These calculated values have been blurred a little, so none is exact

## monoclinic hafnium oxide [P21/c], substitutional Sc on the Hf site neighboring substitutional Sn on the Hf site
approximate HSE06 results
remark: the host may rearrange around Sc_Hf(+1)
binding energy (positive if they attract) (Sc_Hf(+1) + Sn_Hf(+1) → Sc_Hf–Sn_Hf(+2)): 0.06 eV

## β-gallium oxide, diffusion of O-site F via O vacancies, charge state +1
approximate r2SCAN results
migration barrier (along [0 1 0]): 3.03 eV